crystal	symmetry	system	functional	remark	result
Ba2GeSe2S18	Cc	at 300 K	ML-r2SCAN+rVV10	-	κ_lat without phonon-isotope scattering 0.43 W/m-K
VCu₄Au₅	P4/mmm	(001) slab	an ML model of the study of adsorption in HSE06+D4 (starting from r2SCAN's structures)	-	ΔE_H* (HSE06+D4) 0.05 eV
non-crystalline Al–Ti–Nb–O (15.3 at.% Al, 12.5 at.% Ti, 6.9 at.% Nb and 65.3 at.% O)	-	-	ML-r2SCAN with HSE06's shift	a learned potential made the glass; this method failed a lab check	predicted Tauc gap 4.20 eV
Ba3Ga5	P63/mmc	-	ML-DFT-PBEsol	-	electrical resistivity at 300 K 136 μΩ·cm
Ba₃GaS₄Br	Pnma	(211) slab, from the bulk band edges	ML-r2SCAN+rVV10	-	valence band maximum below the vacuum level 5.09 eV
Sb(0001) in contact with Sc₂Si₂O₇(111)	-	-	ML-r2SCAN+rVV10	this method failed a lab check	W_sep 0.29 J/m²
non-crystalline La–Zr–O–N (23.4 at.% La, 16.9 at.% Zr, 41.2 at.% O and 18.5 at.% N)	-	-	ML-r2SCAN with HSE06's shift	a learned potential made the glass; this method failed a lab check	predicted Tauc gap 3.26 eV
NaCa₇ScSn₆Te₇O₄₂	P1	-	ML-r2SCAN+rVV10	-	G-modulus 61 GPa
Bi₂SeSF₂	P4mm	at 300 K	ML-DFT (r2SCAN)	-	κ_lat without phonon-isotope scattering 1.63 W/m-K
iron diarsenide	Pnnm	O substituting for As	ML-r2SCAN with HSE06 band edges	further charges may be stable	(+/0) defect level above the top of the valence band 0.65 eV
non-crystalline Hf–Si–Sc–Al–O (18 at.% Hf, 9 at.% Si, 4.2 at.% Sc, 3.5 at.% Al and 65.4 at.% O)	-	-	ML-r2SCAN with HSE06's shift	a learned potential made the glass; this method failed a lab check	predicted Tauc gap 5.78 eV
amorphous Ge46Ga11S43	-	-	ML-r2SCAN+D3	a learned potential made the glass	formation energy -0.21 eV/atom
CaRu on amorphous Al2O3	-	-	ML-DFT (r2SCAN)	a learned potential made the glass; this method failed a lab check	effective metal work function 3.30 eV
interface of Al₀.₅₆₂₅Ga₀.₄₃₇₅As₀.₃₇₅Sb₀.₆₂₅ with AlAsSb (Sb fraction 0.4375) on InP(110)	-	-	ML-HSE06 with spin–orbit coupling	this method failed a lab check	hole barrier from Al₀.₅₆₂₅Ga₀.₄₃₇₅As₀.₃₇₅Sb₀.₆₂₅ into AlAs₀.₅₆₂₅Sb₀.₄₃₇₅ 0.41 eV
CuIn₄Al	I4/mcm	-	ML-DFT (r2SCAN)	-	electrical resistivity at 300 K 17.3 μΩ·cm
MnIr₄Bi₃	Pmmm	(001) slab	ML-RPBE	-	adsorption energy of OH calculated with the RPBE functional 0.54 eV
In0.5Al0.1875Ga0.3125As/In0.0625Al0.9375As on InP(001)	-	-	ML-HSE06 with spin–orbit coupling	this method failed a lab check	electron barrier from In₀.₅Al₀.₁₈₇₅Ga₀.₃₁₂₅As into In₀.₀₆₂₅Al₀.₉₃₇₅As 0.49 eV
Au₂ScCrS₄	C2/c	-	ML-DFT (r2SCAN)	-	electronic part of the relative permittivity (εel) 9.0
ordered Ba₀.₂Ca₀.₈O	P2₁/c	-	ML-PBE0	without LO-TO splitting	highest Γ-point phonon frequency 518 cm-1
a-Ho₀.₆P₀.₄O₁.₉ on top of GaN	-	-	ML-r2SCAN with hybrid band edges	a learned potential made the glass; this method failed a lab check; 4f levels left out	conduction band offset (Ho₀.₆P₀.₄O₁.₉ minus GaN) 3.13 eV
non-crystalline Hf–Zr–Bi–Al–O (17.1 at.% Hf, 12.3 at.% Zr, 3.8 at.% Bi, 1 at.% Al and 65.9 at.% O)	-	-	ML-r2SCAN+rVV10	a learned potential made the glass	density 7.86 g/cm3
interface of In₀.₆₂₅Ga₀.₃₇₅As₀.₅₆₂₅P₀.₄₃₇₅ with InGaAs (In fraction 0.4375) on In₀.₃₇₅Ga₀.₆₂₅As(001)	-	-	ML-HSE06 with spin–orbit coupling	this method failed a lab check	hole barrier from In₀.₆₂₅Ga₀.₃₇₅As₀.₅₆₂₅P₀.₄₃₇₅ into In₀.₄₃₇₅Ga₀.₅₆₂₅As -0.17 eV
BaAgScSe₃	P2₁/m	Zr substituting for Sc, in the growth that favours it most	ML-r2SCAN+rVV10 with HSE06 band edges	further charges may be stable	energy of defect formation with the Fermi level at the gap centre 0.43 eV
manganese(II) sulfide	Pnma	-	ML-r2SCAN+rVV10	-	directionally averaged lattice thermal conductivity κl at 300 K for a monoisotopic composition (Peierls–Boltzmann equation, r2SCAN) 4.6 W/m-K